Neural-network predictions for possibly hypothetical materials (not first-principles results).

Calculations on KBrO$_{3}$ (space group R3m) with ML-HSE06 yield an optical permittivity ε$_{opt}$ of 2.65.
With ML-r2SCAN, we obtain for Y$_{2}$Pt$_{2}$Ga$_{3}$Ge (space group Cm) a formation energy from the elements of -0.98 eV per atom.
With ML-r2SCAN, we obtain for SiO$_{2}$/HfO$_{2}$ (amorphous, oxide dipole layer with La/Ac = 75/25) (remark: a learned potential made the glass; this method failed a lab check; the HfO2 is largely crystalline) a Vth change of -0.637 V.
Calculations on Cl$_\text{O}$ in C$_{14}$H$_{20}$O$_{2}$S (space group P1) (at the chemical potential limit most favorable to the defect) with ML-r2SCAN with HSE06 band edges (remark: further charges may be stable) yield a defect formation enthalpy with the Fermi energy at midgap of 1.67 eV.
Calculations on the (210) surface of Ir$_{2}$Cu$_{2}$Zn$_{3}$ (space group Ibam) with ML-r2SCAN yield an E$_{surf}$ of 1.60 J m-2.
Calculations on the Al$_{0.8125}$In$_{0.1875}$N/Ga$_{0.125}$Al$_{0.875}$N interface (substrate: AlN(0001)) with ML-HSE06 with spin–orbit coupling (remark: this method failed a lab check) yield a conduction band lineup (second layer measured from the first layer) of 1.01 eV.
With ML-r2SCAN+rVV10 with HSE06 band edges, we obtain for the Ag(111)/PbWO$_{4}$(001) (scheelite type) interface a Schottky barrier height for electrons of 1.20 eV.
Calculations on Si-Li-O glass (cation ratio Si:Li = 64:36) with ML-r2SCAN (remark: a learned potential made the glass) yield a formation energy per atom (ΔE$_{f}$) of -2.84 eV per atom.
With ML-r2SCAN+rVV10, we obtain for the trigonal Nd$_{2}$O$_{2}$S(01-11)/tetragonal MgSiAs$_{2}$(001) interface (remark: this method failed a lab check) a work of interfacial separation of 0.87 J m-2.
Calculations on Li$_{3}$Mg$_{4}$Ti$_{2}$Nb$_{3}$Cu$_{6}$Sn$_{2}$ (space group P4/mmm) with ML-r2SCAN yield a formation energy from the elements of -0.12 eV per atom.
Calculations on the Al$_{2}$O$_{3}$–Ca interface, with 4.5 O/nm² at the interface with ML-r2SCAN (remark: a learned potential made the glass; this method failed a lab check) yield an effective work function (EWF) of 3.17 eV.
Calculations on a bilayer of ScAgP$_{2}$Se$_{6}$ with ML-r2SCAN+rVV10 (remark: this method failed a lab check) yield an interlayer separation energy of 0.253 J m-2.